Surrogate-model predictions

Q: What does ML-HSE06 give for the W-on-Hf substitution and substitutional B on the Zr site side by side in HfZrO4 (Pc) (an ordered alloy)?
A: The binding energy of the pair in charge state -4 is 0.08 eV.